Crystal; Functional; Remark; Static dielectric constant
amorphous Ba68Mo25Sr7 oxide; ML-r2SCAN meta-GGA; a learned potential made the glass; 14
a-Al32.2Mg5.9B3.8O54.6N3.5; ML-r2SCAN meta-GGA; a learned potential made the glass; 8
amorphous Si54W46 oxide; ML-r2SCAN meta-GGA; a learned potential made the glass; 6.3
amorphous Si32Nb30Ir27Y11 oxide; ML-r2SCAN meta-GGA; a learned potential made the glass; 12
a-Al23.6Nb6.9W4.2O65.3; ML-r2SCAN meta-GGA; a learned potential made the glass; 11
a-Ta11.2Si10.8Zn8Al4.9O65; ML-r2SCAN meta-GGA; a learned potential made the glass; 10
a-Hf19.5Sc14.8La1.8O63.9; ML-r2SCAN meta-GGA; a learned potential made the glass; 20
amorphous Ca55Ge22Te16Sn7 oxide; ML-r2SCAN meta-GGA; a learned potential made the glass; 13
a-Hf14.3Zn12.1Sn9.1In2.3O62.3; ML-r2SCAN meta-GGA; a learned potential made the glass; 17
a-Zr15.7Ta15.1O69.2; ML-r2SCAN meta-GGA; a learned potential made the glass; 21
a-Sc26.9Ge7.7Ga3.8O61.5; ML-r2SCAN meta-GGA; a learned potential made the glass; 16
amorphous Ge44H56 at 1.848 g/cm³; ML-r2SCAN meta-GGA; a learned potential made the glass; 12
a-Zr17.1Ti8.2Y5.1Hf3.8O65.8; ML-r2SCAN meta-GGA; a learned potential made the glass; 24
a-Si29.8Na7O63.2; ML-r2SCAN meta-GGA; a learned potential made the glass; 4.8
amorphous Si61Ca32Al7 oxynitride with 15% N; ML-r2SCAN meta-GGA; a learned potential made the glass; 8
a-Zn26.3Al10.1Si7.4O56.2; ML-r2SCAN meta-GGA; a learned potential made the glass; 10
a-IGTO (Sn:In:Ga = 44:35:21); ML-r2SCAN meta-GGA; a learned potential made the glass; 15
a-Si25.7In6.3Na4.8O63.2; ML-r2SCAN meta-GGA; a learned potential made the glass; 5.9
a-Si17.8Pb11.5Ti7.8O62.8; ML-r2SCAN meta-GGA; a learned potential made the glass; 12
a-Hf25.9Si6.6Sr6.2O41.7N19.6; ML-r2SCAN meta-GGA; a learned potential made the glass; 17
a-Si22.4Ge10.1Al1O66.5; ML-r2SCAN meta-GGA; a learned potential made the glass; 4.3
a-Al32.3Si9.2B2.2O28.7N27.6; ML-r2SCAN meta-GGA; a learned potential made the glass; 9
a-Ti27Al7.6O65.4; ML-r2SCAN meta-GGA; a learned potential made the glass; 25
amorphous tantalum-silicon-selenium-sulfur (27 at.% Ta, 15 at.% Si, 20 at.% Se and 38 at.% S); ML-r2SCAN meta-GGA; a learned potential made the glass; 12